* Al2S3 (space group I41/amd), Si on Al's site, in the growth that favours it most: ML-r²SCAN with HSE06 band edges (remark: further charges may be stable) formation energy with Fermi level in mid gap 0.51 eV
* YZrBO5 (space group P-4), (102) surface: ML-RPBE adsorption energy of H by RPBE 1.00 eV
* monoclinic K3GaO3 (space group C2/m): ML-DFT (r2SCAN) static dielectric constant 8.3
* monoclinic Na5Ce2Pu2NbS14 (space group P2/m): ML-hybrid DFT (HSE06) predicted band gap 1.02 eV
* interface between Sc3Rh and a-ZrO2: ML-DFT (r2SCAN) (remark: a learned potential made the glass; this method failed a lab check) effective work function 3.58 eV
* platinum containing dissolved barium at 800 kelvin: ML-DFT (r2SCAN) free energy of segregation to grain boundaries -1.92 eV
* orthorhombic Ra3ZnTe2S5 (space group Pnma), (001) face: ML-r²SCAN+rVV10 ionization potential 4.41 eV
* Er3CuSnS7 (space group P63), V on Sn's site: ML-hybrid DFT (HSE06) (remark: further charges may be stable; 4f levels left out) transition level above valence band (+1/0) 0.33 eV
* rhombohedral NaAlO3 (space group R-3), (0001) face: ML-r²SCAN+rVV10 ionization potential 3.55 eV
* interface between largely disordered RhY and a-HfO2: ML-DFT (r2SCAN) (remark: a learned potential made the glass; this method failed a lab check) effective work function 3.51 eV
* monoclinic Cs4CuH2Cl (space group C2/c): ML-r²SCAN+rVV10 formation energy -0.60 eV per atom
* Ba2Mn2PO3F7 (space group P21/c): ML-r²SCAN+U and HSE06 static dielectric constant 10.2
* Mo3Ge (111) contact on AlAs (110): ML-r²SCAN+rVV10 with HSE06 band edges (remark: this method failed a lab check) electron barrier 0.85 eV
* orthorhombic Ag6AsPSe8 (space group Pmn2_1), V(Ag) migration, ion charge: 1, path: the easiest: ML-HSE06 on a learned potential's paths migration barrier 0.33 eV
* Ag (111) contact to monolayer ZrSe2: ML-r²SCAN+rVV10 unrelaxed work of separation 0.84 J/m²
* rhombohedral SbHfP3O11 (space group R-3c), at T = 300 K: ML-DFT (r2SCAN) isotopically pure lattice thermal conductivity 1.15 W/(m K)